BL PbS₂ by ML-r²SCAN+rVV10 (remark: this method failed a lab check) => work of separation 0.32 J/m²
BL MnS₂ by ML-r²SCAN+rVV10 (remark: this method failed a lab check) => work of separation 0.30 J/m²
BL AgSbO₂ by ML-r²SCAN+rVV10 (remark: this method failed a lab check) => work of separation 0.41 J/m²
BL NbNi₂Te₃ by ML-r²SCAN+rVV10 (remark: this method failed a lab check) => work of separation 0.36 J/m²
bilayer CaS by ML-r²SCAN+rVV10 (remark: this method failed a lab check) => work of separation 0.32 J/m²
bilayer HfTeS by ML-r²SCAN+rVV10 (remark: this method failed a lab check) => work of separation 0.28 J/m²
bilayer CrOCl by ML-r²SCAN+rVV10 (remark: this method failed a lab check) => work of separation 0.24 J/m²
bilayer CoSe by ML-r²SCAN+rVV10 (remark: this method failed a lab check) => work of separation 0.38 J/m²
BL NbMnTe₃ by ML-r²SCAN+rVV10 (remark: this method failed a lab check) => work of separation 0.34 J/m²
BL MnAsS₃ by ML-r²SCAN+rVV10 (remark: this method failed a lab check) => work of separation 0.28 J/m²
BL TiTeSe by ML-r²SCAN+rVV10 (remark: this method failed a lab check) => work of separation 0.33 J/m²
BL Co₂S by ML-r²SCAN+rVV10 (remark: this method failed a lab check) => work of separation 0.45 J/m²
BL Pd₃Se₄ by ML-r²SCAN+rVV10 (remark: this method failed a lab check) => work of separation 0.54 J/m²
bilayer MnGa2S4 by ML-r²SCAN+rVV10 (remark: this method failed a lab check) => work of separation 0.30 J/m²
BL CoIn₂Te₄ by ML-r²SCAN+rVV10 (remark: this method failed a lab check) => work of separation 0.28 J/m²
bilayer TiBi2Te4 by ML-r²SCAN+rVV10 (remark: this method failed a lab check) => work of separation 0.30 J/m²
BL NbPdTe₄ by ML-r²SCAN+rVV10 (remark: this method failed a lab check) => work of separation 0.39 J/m²
BL Sb₂Se₃ by ML-r²SCAN+rVV10 (remark: this method failed a lab check) => work of separation 0.30 J/m²
BL AsI₃ by ML-r²SCAN+rVV10 (remark: this method failed a lab check) => work of separation 0.21 J/m²
BL HfOsSe₄ by ML-r²SCAN+rVV10 (remark: this method failed a lab check) => work of separation 0.34 J/m²
BL ThTe₂Br₂ by ML-r²SCAN+rVV10 (remark: this method failed a lab check) => work of separation 0.23 J/m²
BL LiNH₃I by ML-r²SCAN+rVV10 (remark: this method failed a lab check) => work of separation 0.27 J/m²
bilayer FeC2N2S2 by ML-r²SCAN+rVV10 (remark: this method failed a lab check) => work of separation 0.22 J/m²
BL TaCoTe₄ by ML-r²SCAN+rVV10 (remark: this method failed a lab check) => work of separation 0.36 J/m²
bilayer ZrNI by ML-r²SCAN+rVV10 (remark: this method failed a lab check) => work of separation 0.26 J/m²
bilayer Hf2TlSe3 by ML-r²SCAN+rVV10 (remark: this method failed a lab check) => work of separation 0.39 J/m²
BL Mg₂Tl₂Se₅ by ML-r²SCAN+rVV10 (remark: this method failed a lab check) => work of separation 0.28 J/m²
BL MnC₂N₂Te₂ by ML-r²SCAN+rVV10 (remark: this method failed a lab check) => work of separation 0.25 J/m²
bilayer PbBi2S4 by ML-r²SCAN+rVV10 (remark: this method failed a lab check) => work of separation 0.28 J/m²
BL VI₂ by ML-r²SCAN+rVV10 (remark: this method failed a lab check) => work of separation 0.21 J/m²
BL Nb₃TeI₇ by ML-r²SCAN+rVV10 (remark: this method failed a lab check) => work of separation 0.26 J/m²
BL Lu₂AgS₄ by ML-r²SCAN+rVV10 (remark: this method failed a lab check) => work of separation 0.36 J/m²